Estimates, from a fitted model

Columns: ML-estimated band gap [eV]; ML-estimated incompressibility [GPa]; ML-estimated total thermal conductivity [W/(cm K)]; ML-estimated melting temperature T_m [K]
CsSn0.94Pb0.06Br3: 1.8 17.8 0.00485 745
monoclinic Na2CdSn2S6 (No. 9): 2.6 22.7 0.0118 893
Lu2TeO2: 2.0 93 0.0402 2207
Ga2PbO2: 1.7 70 0.111 1090
Rb3Nb4Cu9P3O28: 2.5 67 0.0196 1456
CsHgSbS3: 2.3 18.7 0.00452 806
Lu0.2PIn0.8O4: 4.9 97 0.0393 1664
Ba2MnAg1.86Se2O1.98I0.02: 1.3 60 0.0118 1471
CdInAsTe: 0.68 48.3 0.0356 1138
Mn0.07TePb0.93: 0.39 40.3 0.0161 1152
In3Ag7Ge2Te6Se6: 0.78 37.6 0.00375 960
Eu2Y5BrO9: 2.5 115 0.0277 2282
Ba3In(BO3)3: 4.5 84 0.0220 1736
Ba0.95Sr0.05Ru2O6: 0.39 87 0.053 1440
Ga0.95In0.05P: 2.2 85 0.347 1555
K3Co2O4: 1.2 43.3 0.0269 1177
BaPRbS4: 3.9 21.2 0.0095 1164
orthorhombic SrY2S4 (No. 70): 3.1 66 0.0235 1926
Na3SI: 3.2 22.9 0.0148 1109
Sr3Sm2(PS4)4: 3.1 38.0 0.0098 1231
Ba2HfS2Te2: 1.0 51 0.0076 1683
tetragonal Mg2CdN2 (No. 139): 1.9 108 0.070 1584
GaP0.93Sb0.07: 2.0 84 0.291 1517
Sn0.1Ca0.9Se: 3.0 52 0.0227 1912